Rough figures, taken from calculations and perturbed at random

{"formula": "α-quartz SiO2", "sg": "P3221", "case": "Ge on Si's site next to a vacancy of O", "xc": "approximate HSE06", "remark": "the host may rearrange around Ge_Si–v_O(-2)", "transition level ε(-2/-1) measured from the VBM [eV]": 6.69}
{"formula": "cubic Y2O3", "sg": "Ia-3", "case": "N on O's site next to N on O's site", "xc": "approximate HSE06", "transition level ε(+1/+2) measured from the VBM [eV]": 2.73}
{"formula": "alpha-Al2O3", "sg": "R-3c", "case": "Ca on Al's site next to a vacancy of Al", "xc": "approximate HSE06", "remark": "Ca_Al–v_Al(+1) can rearrange into a lower defect; a lower state of Ca_Al–v_Al(+1) may be missing; Ca_Al–v_Al(0) can rearrange into a lower defect; Ca_Al–v_Al can rearrange into a lower defect", "transition level ε(0/+1) measured from the VBM [eV]": 0.97}
{"formula": "beta-Si3N4", "sg": "P63/m", "case": "C on Si's site next to C on Si's site", "xc": "approximate HSE06", "remark": "C_Si–C_Si(-4) may not be converged", "transition level ε(-4/-2) measured from the VBM [eV]": 4.54}
{"formula": "zincblende InP", "case": "Mg_In-C_P associate", "xc": "approximate HSE06", "transition level ε(-2/-1) measured from the VBM [eV]": 0.62}
{"formula": "wurtzite AlN", "case": "Si_Al defect", "xc": "approximate HSE06", "transition level ε(-1/+1) measured from the VBM [eV]": 5.1}
{"formula": "monoclinic HfO2", "case": "In_Hf-C_O associate", "xc": "approximate HSE06", "remark": "the host may rearrange around C_O–In_Hf(+2)", "transition level ε(0/+2) measured from the VBM [eV]": 2.92}
{"formula": "rhombohedral perovskite LaAlO3", "case": "N_O-F_O associate", "xc": "approximate HSE06", "transition level ε(0/+1) measured from the VBM [eV]": 2.04}